Estimates, from a fitted model

# ML-estimated band gap E_g [electronvolts]; ML-estimated melting point [K]; ML-estimated bulk modulus [GPa]; ML-estimated Young's modulus [GPa]
triclinic F7HKP (space group P-1): 10.1, 370, 14.2, 18.7
orthorhombic Ba2O7Sb2 (space group Imma): 3.9, 1800, 142, 195
KNb3S12Te2: 1.6, 1000, 26.9, 38.4
AlSb0.06Bi0.94Cl6: 3.4, 480, 12.4, 16.6
Cd0.3Hg0.7I2: 2.6, 560, 13.7, 16.8
B4Ti0.1Ge0.9O8: 4.9, 1200, 83, 140
NaO4RbW: 5.3, 1100, 30.2, 38.4
K2Eu0.75Ba0.25SiSe5: 1.6, 1100, 24.5, 29.9